Neural-network predictions for possibly hypothetical materials.

ML-r²SCAN+rVV10 gives bilayer GeI2 (remark: this method failed a lab check) a separation work of 0.20 J m⁻².
ML-r²SCAN+rVV10 predicts that bilayer CuC2Se2O6F6 (remark: this method failed a lab check) has a separation work of 0.20 J m⁻².
ML-r²SCAN+rVV10 predicts that bilayer NiC2N2Se2 (remark: this method failed a lab check) has a separation work of 0.23 J m⁻².
ML-r²SCAN+rVV10 predicts that bilayer Nb2Te (remark: this method failed a lab check) has a separation work of 0.52 J m⁻².
ML-r²SCAN+rVV10 gives bilayer PdAsS (remark: this method failed a lab check) a separation work of 0.46 J m⁻².
ML-r²SCAN+rVV10 gives bilayer ZrTe (remark: this method failed a lab check) a separation work of 0.49 J m⁻².
ML-r²SCAN+rVV10 predicts that bilayer Nb2CuTe4 (remark: this method failed a lab check) has a separation work of 0.41 J m⁻².
ML-r²SCAN+rVV10 predicts that bilayer RhTeCl (remark: this method failed a lab check) has a separation work of 0.29 J m⁻².
ML-r²SCAN+rVV10 predicts that bilayer ZrNbSe4 (remark: this method failed a lab check) has a separation work of 0.34 J m⁻².
ML-r²SCAN+rVV10 gives bilayer Na2Ge(OH)6 (remark: this method failed a lab check) a separation work of 0.45 J m⁻².
ML-r²SCAN+rVV10 gives bilayer Al3Te4 (remark: this method failed a lab check) a separation work of 0.24 J m⁻².
ML-r²SCAN+rVV10 predicts that bilayer TaPdSe4 (remark: this method failed a lab check) has a separation work of 0.36 J m⁻².